A fitted model's guesses for possibly hypothetical materials:

## monolayer GeS supported on VS2
ML-r2SCAN+rVV10 with HSE06 band edges results
remark: this method failed a lab check
n-type SBH: 2.09 eV